cadmium pyroniobate in Pc, pair of Cd_Nb and Nb_Cd antisite defects, charge: 0 | ML-r²SCAN | energy to exchange two nearby atoms: 1.75 eV